ML-r2SCAN+U gives CaMn8SnO6F6 (P4/nmm) a modulus of rigidity (G) of 38.1 GPa.
ML-DFT-HSE06 gives InGa2Br2Cl4F3 (P63/m) a predicted VBM–CBM gap of 4.17 eV.
ML-DFT-r2SCAN gives CuInHfSe3 (P222) a direction-averaged phonon thermal conductivity of the isotopically pure crystal at 300 K from the Boltzmann transport equation with r2SCAN of 0.57 W m⁻¹ K⁻¹.
ML-DFT-r2SCAN gives the (201) surface of LiMnIn9Sn9Au12 (P2) a surface energy γ of 0.68 J/m2.